# A fitted model's guesses for materials that may not exist (not simulated directly)

formula & symmetry & method & E_vac − E_VBM [eV] \\
\hline
HgCdSO(11-20) slab & R3m, no. 160 & ML-r2SCAN+rVV10 & 5.77 \\